Estimates for ideal, clean interfaces

Q: What does surrogate r²SCAN+rVV10 give for the Au(001)/ScN(001) (rock salt type) interface (remark: this method failed its lab check)?
A: The ideal work of separation (W_sep) is 1.39 J m⁻².

Q: What does surrogate r²SCAN+rVV10 give for SrTiO3(110) [Pm-3m] with an AlTi4N3(0001) [P6_3/mmc] overlayer (remark: this method failed a lab check: work of separation)?
A: The separation work is 2.79 J m⁻².

Q: What does surrogate r²SCAN+rVV10 give for Cmc21 Sr2Nb2O7(010) on I-42d CdSiAs2(101)?
A: The separation work is 0.41 J m⁻².

Task: estimate the surrogate r²SCAN+rVV10 result for the Sc(0001)/GaN(11−20) (wurtzite type) interface (remark: this method failed its lab check).
Answer: ideal work of separation (W_sep) 3.44 J m⁻²

Task: estimate the surrogate r²SCAN+rVV10 result for BaZnOS(110) [Cmcm] with an YGe(010) [Cmcm] overlayer (remark: this method failed a lab check: work of separation).
Answer: separation work 2.03 J m⁻²

Q: What does surrogate r²SCAN+rVV10 give for IrF3(01-12) [R-3c] with a TaN(100) [Fm-3m] overlayer (remark: this method failed a lab check: work of separation)?
A: The separation work is 2.57 J m⁻².

Task: estimate the surrogate r²SCAN+rVV10 result for Nb3Te(111) [Pm-3n] with an ErMg(100) [Pm-3m] overlayer.
Answer: separation work 2.91 J m⁻²

Task: estimate the surrogate r²SCAN+rVV10 result for CuBS2(101) [I-42d] with a VB(010) [Cmcm] overlayer (remark: this method failed a lab check: work of separation).
Answer: separation work 3.08 J m⁻²

Q: What does surrogate r²SCAN+rVV10 give for LiO(11-20) [P6_3/mmc] with a Mg2Si(110) [Fm-3m] overlayer?
A: The separation work is 2.34 J m⁻².

Task: estimate the surrogate r²SCAN+rVV10 result for Mo(110) [Im-3m] with a Sc2C(01-11) [P-3m1] overlayer.
Answer: separation work 3.62 J m⁻²

Q: What does surrogate r²SCAN+rVV10 give for ZnSnF6(11-20) [R-3] with a TiO2(100) [P4_2/mnm] overlayer?
A: The separation work is 1.1 J m⁻².

Task: estimate the surrogate r²SCAN+rVV10 result for SbI3(0001) [R-3] with a CaMg2N2(0001) [P-3m1] overlayer.
Answer: separation work 0.43 J m⁻²